Estimates from a network trained on simulations (not simulated directly):

1. film of Sc$_3$RuC$_4$ on In$_2$AsP(110): ML-r2SCAN with HSE06 band edges (remark: this method failed a lab check) n-type Schottky barrier height -0.2 eV
2. TaN(10$\bar{1}$1) [P$\bar{6}$2m] on stannite Cu$_2$CdSnTe$_4$(001): ML-r2SCAN+rVV10 with HSE06 band edges (remark: this method failed a lab check) n-type Schottky barrier height 0.2 eV
3. Nd$_4$GeTe$_4$ [C2/m, no. 12], single Ge ↔ Te site swap, charge: 0: ML-r2SCAN+rVV10 E$_f$ (close antisite pair) 1.4 eV
4. CaHfSe3 [Pnma], at 300 K: ML-r²SCAN lattice thermal conductivity without isotope scattering 1.7 W/m-K
5. Dy$_2$O$_2$Te [P1, no. 1]: ML-r²SCAN m$_h$* 0.6 mₑ
6. ZrTaC2 [R-3m]: ML-r2SCAN, from the Fermi surface average Drude plasma frequency 6.3 eV
7. GaN–a-Ge$_{0.9}$Al$_{0.1}$O$_{1.95}$ interface: ML-r2SCAN with hybrid band edges (remark: a learned potential made the glass; this method failed a lab check) conduction band offset (barrier for electrons) 1.1 eV
8. NaRaIrH6 [F-43m], (331) surface, from the bulk band edges: ML-r²SCAN IP 4.9 eV
9. Rb$_3$Y$_2$As$_3$O$_{12}$ [R$\bar{3}$c, no. 167]: ML-r²SCAN heat of formation -2.3 eV per atom
10. (1 0 3) Sn$_2$Rh$_2$Au surface [P4/nmm, no. 129]: ML-r²SCAN surface energy per unit area 1.1 J/m2
11. Al$_{0.625}$Ga$_{0.375}$As$_{0.5}$Sb$_{0.5}$–CdTe$_{0.5}$S$_{0.5}$ heterointerface, coherently strained to (001)-oriented In$_{0.625}$Al$_{0.375}$As: ML-HSE06 + spin-orbit coupling (remark: this method failed a lab check) valence band discontinuity ΔE$_v$ (positive if higher in Al$_{0.625}$Ga$_{0.375}$As$_{0.5}$Sb$_{0.5}$) 0.5 eV
12. Sn [I4$_1$/amd, no. 141], vanadium dissolved at low concentration: ML-r²SCAN enthalpy of solution from the pure element 0.9 eV
13. Sr4H6OsPb [Fm-3m], temperature: 300: ML-r2SCAN+rVV10 mean κ$_{lat}$ at 300 K with no phonon–isotope scattering (r2SCAN phonon BTE) 3.0 W/m-K
14. amorphous Te51Ta40Zr9 oxide: ML-r²SCAN (remark: a learned potential made the glass) static relative permittivity 21
15. AlCo$_3$ [Fm$\bar{3}$m, no. 225]: ML-r2SCAN, quasi-harmonic to first order α$_V$/3 at 300 K (r2SCAN) 10 ppm/°C
16. film of WRh$_3$ on 6H-SiC(000$\bar{1}$): ML-r2SCAN with HSE06 band edges (remark: this method failed a lab check) n-type Schottky barrier height 1.0 eV